Approximate values: calculated results with some random noise added.

For the metastable E(0/−) - E<sub>VBM</sub> of a nearest-neighbor V<sub>O</sub>–As<sub>Ge</sub> pair in rutile germanium dioxide, approximate HSE06 yields about 3.64 eV.
We report the approximate r2SCAN metastable E(−/2−) - E<sub>VBM</sub> for C<sub>Si</sub> in α-quartz silica (P3<sub>2</sub>21) (remark: some electrons of C_Si(-2) may be the host's own; the host may rearrange around C_Si(-2)) as about 6.88 eV.
The approximate r2SCAN number for the metastable E(4+/3+) - E<sub>VBM</sub> of a nearest-neighbor Sc<sub>Hf</sub>–C<sub>O</sub> pair in ordered Hf<sub>0.5</sub>Zr<sub>0.5</sub>O<sub>2</sub> (Pc, chemically ordered alloy) (remark: the host may rearrange around C_O–Sc_Hf(+3)) is about 1.28 eV.
For a nearest-neighbor Te<sub>P</sub>–S<sub>P</sub> pair in 3C-gallium phosphide (remark: the host may rearrange around S_P–Te_P(0)), the metastable E(+/0) - E<sub>VBM</sub> expected from approximate r2SCAN is 1.52 eV.
For the metastable E(2+/+) - E<sub>VBM</sub> of Al on Zr's site next to Cl on O's site in monoclinic ZrO2 (P21/c), approximate HSE06 yields about 0.7 eV.
The predicted metastable E(2−/3−) - E<sub>VBM</sub> for a nearest-neighbor Ta<sub>Hf</sub>–Ga<sub>Hf</sub> pair in ordered Hf<sub>0.5</sub>Zr<sub>0.5</sub>O<sub>2</sub> (Pc, chemically ordered alloy), using approximate r2SCAN, is about 4.1 eV.
Approximate r2SCAN metastable E(2+/+) - E<sub>VBM</sub> for a nearest-neighbor V<sub>O</sub>–Hf<sub>In</sub> pair in IGZO (P2/m, chemically ordered alloy): 1.2 eV.
This section concerns N on Si's site next to Pt on Si's site in diamond cubic Si (Fd-3m) (remark: N_Si–Pt_Si(-1) has rearranged away from the named sites), whose metastable E(0/−) - E<sub>VBM</sub> in approximate HSE06 is 0.04 eV.
According to approximate HSE06, the metastable E(0/−) - E<sub>VBM</sub> for a nearest-neighbor H<sub>i</sub>–La<sub>Zr</sub> pair in baddeleyite (zirconia) equals about 4.61 eV.
In the case of V<sub>In</sub> in c-indium oxide, the metastable E(2−/3−) - E<sub>VBM</sub> from approximate HSE06 is about 1.52 eV.
For a system consisting of a nearest-neighbor Cl<sub>Te</sub>–Cl<sub>Te</sub> pair in zinc-blende ZnTe (remark: the host may rearrange around Cl_Te–Cl_Te(-2)), the approximate r2SCAN metastable E(−/2−) - E<sub>VBM</sub> is about 1.58 eV.
We report the approximate PBE0 metastable E(3+/2+) - E<sub>VBM</sub> for N on O's site in β-Ga2O3 (C2/m) as 0.76 eV.
With approximate r2SCAN, the metastable E(2+/+) - E<sub>VBM</sub> for a nearest-neighbor Sn<sub>Hf</sub>–C<sub>O</sub> pair in monoclinic hafnium oxide (P2<sub>1</sub>/c) is 2.26 eV.
Checked the approximate HSE06 metastable E(+/0) - E<sub>VBM</sub> for a nearest-neighbor V<sub>La</sub>–N<sub>O</sub> pair in rhombohedral perovskite lanthanum aluminate (remark: the host may rearrange around N_O–v_La(0)) and got 2.18 eV.
